Surrogate-model predictions

## P42/mnm MoO2(101) on P21/c Sr2B2O5(101)
surrogate r²SCAN+rVV10 results
remark: this method failed a lab check: work of separation
ideal work of separation (W_sep): 1.1 J/m^2

## Pm-3m ScAl3(100) on I4/mcm Hf2Si(211)
surrogate r²SCAN+rVV10 results
ideal work of separation (W_sep): 3 J/m^2

## P4/mmm BaNb7O9(001) on Fm-3m ScAs(100)
surrogate r²SCAN+rVV10 results
ideal work of separation (W_sep): 1.03 J/m^2

## Hf2Te(100)/LuTaO4(010) stack
surrogate r²SCAN+rVV10 results
remark: this method failed a lab check: work of separation
ideal work of separation (W_sep): 1.28 J/m^2

## Ta2Si(101)/Th2N2Te(102) stack
surrogate r²SCAN+rVV10 results
remark: this method failed a lab check: work of separation
ideal work of separation (W_sep): 1.67 J/m^2

## TiW(110) [bcc (110)]/PdCu3(110) stack
surrogate r²SCAN+rVV10 results
ideal work of separation (W_sep): 4.4 J/m^2

## YNi2(100)/Cs2PbCl6(100) stack
surrogate r²SCAN+rVV10 results
remark: this method failed a lab check: work of separation
ideal work of separation (W_sep): 2.55 J/m^2

## PdSi(101)/ScTe(10-10) stack
surrogate r²SCAN+rVV10 results
ideal work of separation (W_sep): 1.03 J/m^2